# Approximate values from a learned model for materials that may not exist (not first-principles results)

* Tl(0001) on Hf-ended SrHfO3(101) (orthorhombic perovskite structure): ML-r²SCAN+rVV10 (remark: this method failed a lab check) work of separation 0.66 J/m²
* LiGaTi2O6 [P1, triclinic]: ML-DFT-r2SCAN (remark: without LO-TO splitting) highest zone-center phonon 763 cm-1